Estimates for ideal, clean interfaces

According to ML-r2SCAN+rVV10, Ti2AlC(0001)/LaSb(100) has a separation work of 2.32 J m-2. According to ML-r2SCAN+rVV10, ZrAl3(101)/Nb3Se4(10-10) has a separation work of 1.79 J m-2. At the ML-r2SCAN+rVV10 level, W2B(101)/YGa2(0001) shows a separation work of 3.41 J m-2. At the ML-r2SCAN+rVV10 level, NdCd(100)/Sn(110) shows a separation work of 2.23 J m-2. According to ML-r2SCAN+rVV10, Pm-3m NbRh3(100) on P-421m BaTe3(001) (remark: this method failed a lab check: work of separation) has a separation work of 2.79 J m-2. According to ML-r2SCAN+rVV10, Im-3m Mo(110) on P213 RhSi(110) has a separation work of 4.07 J m-2. At the ML-r2SCAN+rVV10 level, InGaAs2(100) [zincblende (110)]/perovskite CaSnO3(001) shows a separation work of 1.25 J m-2. At the ML-r2SCAN+rVV10 level, rhombohedral LaAlO3(11-20)/Ca3SiO(001) shows a separation work of 1.03 J m-2. At the ML-r2SCAN+rVV10 level, F-43m BeS(110) on R-3 MgPdF6(01-12) shows a separation work of 0.81 J m-2. According to ML-r2SCAN+rVV10, a film of TiN(001) on TiC(001) (remark: this method has passed no lab check, and failed one on pairs that react) has an ideal work of separation (W_sep) of 1.36 J m-2. At the ML-r2SCAN+rVV10 level, ThO2(110)/ZnO(11-20) shows a separation work of 1.23 J m-2. At the ML-r2SCAN+rVV10 level, CuAl(001)/Ti3Al(0001) shows a separation work of 3.42 J m-2. At the ML-r2SCAN+rVV10 level, F-43m GaSb(111)B on R-3m RbLaS2(0001) shows a separation work of 0.47 J m-2. At the ML-r2SCAN+rVV10 level, CuGaSe2(110)/RbLaO2(10-14) shows a separation work of 0.43 J m-2. According to ML-r2SCAN+rVV10, MgCl2(0001)/TlBiS2(0001) has a separation work of 0.15 J m-2. According to ML-r2SCAN+rVV10, PdHg(101)/NdRhO3(011) (remark: this method failed a lab check: work of separation) has a separation work of 1.66 J m-2. According to ML-r2SCAN+rVV10, Ti2AlC(0001)/LuRh2(111) has a separation work of 5.31 J m-2. According to ML-r2SCAN+rVV10, Fm-3m HfN(100) on P-6m2 WN(10-10) has a separation work of 2.76 J m-2. According to ML-r2SCAN+rVV10, Ni3Si(100)/Ti2C(100) has a separation work of 4.35 J m-2. According to ML-r2SCAN+rVV10, a film of Li(110) on Si-terminated RuSi(111) (remark: this method has passed no lab check, and failed one on pairs that react) has an ideal work of separation (W_sep) of 2.54 J m-2. At the ML-r2SCAN+rVV10 level, LaRh(111)/YSi(010) shows a separation work of 1.79 J m-2. At the ML-r2SCAN+rVV10 level, cubic GaN(110)/PtS(101) shows a separation work of 1.12 J m-2. According to ML-r2SCAN+rVV10, fcc Co(110)/Ag(111) has a separation work of 2.71 J m-2. At the ML-r2SCAN+rVV10 level, Immm Ti3B4(001) on P3221 SiO2(10-10) (remark: this method failed a lab check: work of separation) shows a separation work of 3.37 J m-2.